Formula	Symmetry	Case	Functional	Remark	Transition level above valence band (0/-1) [eV]
Ni2V2O7	P-1	V vacancy	ML-r2SCAN with HSE06 band edges	further charges may be stable	1.67
WMoS4	Cmm2	Cl-on-S substitution (Cl_S)	ML-r2SCAN+rVV10 with HSE06 band edges	further charges may be stable	1.42
Ga4Zr3O12	P4/nbm	Mg on Ga's site	ML-r2SCAN with HSE06 band edges	further charges may be stable	1.03
BaMgSbF	P4/nmm	Sb antisite on the F site (Sb_F)	ML-r2SCAN with HSE06 band edges	further charges may be stable	1.54
Mg2Cd3Se5	I-4m2	N on Se's site	ML-r2SCAN+rVV10 with HSE06 band edges	further charges may be stable	0.38
CaTm2S4	Pnma	S antisite on the Ca site (S_Ca)	ML-r2SCAN+rVV10 with HSE06 band edges	further charges may be stable; 4f levels left out	1.28
BeSnSbP	Cc	C-on-P substitution (C_P)	ML-r2SCAN+rVV10 with HSE06 band edges	further charges may be stable	0.01
V2Mo2O11	Pmmn	Be-on-Mo substitution (Be_Mo)	ML-r2SCAN with HSE06 band edges	further charges may be stable	1.67
barytocalcite barium calcium carbonate	-	K-on-Ba substitution (K_Ba)	ML-r2SCAN with HSE06 band edges	further charges may be stable	1.41
Si	P63/mmc	P on Si's site	ML-HSE06	further charges may be stable	1.22
CsNbB2O6	Pmn21	W-on-Nb substitution (W_Nb)	ML-r2SCAN with HSE06 band edges	further charges may be stable	4.33
GaAl3As4	P-43m	As vacancy (V_As)	ML-r2SCAN with HSE06 band edges	further charges may be stable	1.21
Cd6Ag3PSe3S7	Pmn21	S antisite on the P site (S_P)	ML-HSE06	further charges may be stable	1.17
LaTbY2Se6	C2/m	Zn-on-Y substitution (Zn_Y)	ML-HSE06	further charges may be stable; 4f levels left out	0.31
LiCd2AlS4	I-42m	Mg on Al's site	ML-HSE06	further charges may be stable	0.57
SrS3	Aea2	P on S's site	ML-r2SCAN+rVV10 with HSE06 band edges	further charges may be stable	0.94